Learned estimates of DFT results for known or invented materials

## Co2Ni4Ga2N in P4/mmm, No. 123
ML-DFT-r2SCAN results
bare plasma frequency ω_pl: 2.59 eV

## InGa2SnO6 in Pnnm, No. 58
ML-DFT-r2SCAN results
bare plasma frequency ω_pl: 2.43 eV

## Ru4Pt5Ga in C2/m
ML-DFT-r2SCAN results
bare plasma frequency ω_pl: 3.87 eV

## LaZr9Sc3Ti3Zn16 in P4/mmm, No. 123
ML-DFT-r2SCAN results
bare plasma frequency ω_pl: 1.97 eV

## FeNi2Zn8 in C2/m, No. 12
ML-DFT-r2SCAN results
bare plasma frequency ω_pl: 4.02 eV

## Ti2Fe5SiB2 in P4/mbm, No. 127
ML-DFT-r2SCAN results
bare plasma frequency ω_pl: 2.24 eV

## YMg3Ni2 in C2/m, No. 12
ML-DFT-r2SCAN results
bare plasma frequency ω_pl: 3.59 eV

## Ba5Mg8AlZn4Sn3 in P1, No. 1
ML-DFT-r2SCAN results
bare plasma frequency ω_pl: 2.21 eV

## Ba2Ca4Zn3Pt5 in P-42m, No. 111
ML-DFT-r2SCAN results
bare plasma frequency ω_pl: 2.77 eV

## Zr8Pd3In in P4/mmm, No. 123
ML-DFT-r2SCAN results
bare plasma frequency ω_pl: 3.60 eV

## ordered TiGe0.125Si0.875 in Cm, No. 8
ML-r2SCAN, from the Fermi surface results
directionally averaged Drude plasma energy: 2.35 eV

## Tl2RuB6 in Pbam, No. 55
ML-DFT-r2SCAN results
bare plasma frequency ω_pl: 2.56 eV

## Ca2Cu2SiBiSe7 in Cmc21
ML-r2SCAN+rVV10 results
bare plasma frequency ω_pl: 1.53 eV

## La8Mg2Co in C2/m, No. 12
ML-DFT-r2SCAN results
bare plasma frequency ω_pl: 2.16 eV

## Pd2InSi in Pmmn, No. 59
ML-DFT-r2SCAN results
bare plasma frequency ω_pl: 6.04 eV

## Ca2CrPdN in P1, No. 1
ML-DFT-r2SCAN results
bare plasma frequency ω_pl: 2.41 eV

## B4Ru7Si6 in C2/m, No. 12
ML-DFT-r2SCAN results
bare plasma frequency ω_pl: 2.45 eV

## YbV2Sn in Fm-3m, No. 225
ML-DFT-r2SCAN results
bare plasma frequency ω_pl: 1.96 eV

## Y2TaCo2 in Immm, No. 71
ML-DFT-r2SCAN results
bare plasma frequency ω_pl: 3.01 eV

## BaRuIn3 in I4/mmm, No. 139
ML-DFT-r2SCAN results
bare plasma frequency ω_pl: 2.73 eV

## GaNi4As2 in P4_2/mnm, No. 136
ML-DFT-r2SCAN results
bare plasma frequency ω_pl: 3.66 eV

## NiRhCuZn in F-43m
ML-r2SCAN, from the Fermi surface results
directionally averaged Drude plasma energy: 5.06 eV

## BaAu2Zn in R-3m
ML-DFT-r2SCAN results
bare plasma frequency ω_pl: 5.31 eV

## Ba2Rh4InSb3 in P-4m2, No. 115
ML-DFT-r2SCAN results
bare plasma frequency ω_pl: 3.44 eV

## Pt2Al in Cm
ML-DFT-r2SCAN results
bare plasma frequency ω_pl: 4.31 eV

## ScVCu in P21/m
ML-DFT-r2SCAN results
bare plasma frequency ω_pl: 2.25 eV

## MnPt3 in Pm-3m, No. 221
ML-DFT-r2SCAN results
bare plasma frequency ω_pl: 5.93 eV

## Zr3Cu2Ag in P4/mmm
ML-DFT-r2SCAN results
bare plasma frequency ω_pl: 3.83 eV

## IrAg4Au in Pmm2, No. 25
ML-DFT-r2SCAN results
bare plasma frequency ω_pl: 5.12 eV

## La4RuSe3 in P2/c, No. 13
ML-r2SCAN+rVV10 results
bare plasma frequency ω_pl: 1.48 eV

## ScAlCoNi3Sn2 in R-3m, No. 166
ML-DFT-r2SCAN results
bare plasma frequency ω_pl: 3.65 eV

## Mg3Co2Ni4Rh9 in Pm-3m
ML-DFT-r2SCAN results
bare plasma frequency ω_pl: 5.05 eV